We used a machine-learned model to estimate what the named method would give for every value below; these are not calculations or measurements. Some random noise has been added.

In this work, the association energy (energy released on pairing, with all species neutral) for substitutional Ni on the Ge site and W occupying one Ge site on neighbouring sites in germanium at the ML-predicted HSE06 level is about 0.9 eV.
We consider Si containing an interstitial Au atom attached to the vacancy-centred B2V cluster, for which the ML-predicted HSE06 capture energy (drop in energy on adding one neutral interstitial to the neutral cluster) is about 5.05 eV.
Turning to H substituting for Si and an extra vanadium atom between lattice sites on neighbouring sites in SiGe, the ML-predicted HSE06 complex binding energy (sum of the two neutral formation energies minus that of the neutral pair) amounts to 1.9 eV.
With exchange and correlation described by ML-predicted HSE06, the binding energy (neutral pair relative to its separate neutral parts, positive if bound) for Mn at an interstitial site directly beside interstitial O in silicon is 0.65 eV.
Density functional theory with ML-predicted HSE06 puts the defect-pair binding energy for the nearest-neighbour pair of the C interstitial and a single P atom replacing Si in SiGe (F-43m) (remark: all defects neutral) at 1.12 eV.
The ML-predicted HSE06 interstitial detachment energy (cost of moving the added interstitial far from the cluster, all species neutral) for a complex of one vacancy and four Sn on adjoining lattice sites in Ge with one W atom in an interstitial position attached is 2.5 eV.
This section concerns the vacancy-dopant cluster NGa2V in germanium (remark: all defects neutral), whose total vacancy-dopant binding energy in ML-predicted HSE06 is 2.8 eV.
Result for a defect pair in SiGe, ordered as zinc blende (the real alloy is random) with Ag at a site normally held by Si next to Cd occupying one Si site (remark: all defects neutral), ML-predicted HSE06 level, defect-pair binding energy: about 0.4 eV.
When substitutional Ru on the Si site paired with Fe substituting for Si at nearest-neighbour distance in SiGe, ordered as zinc blende (the real alloy is random) is treated with ML-predicted HSE06, the neutral-pair binding energy is 0.5 eV.
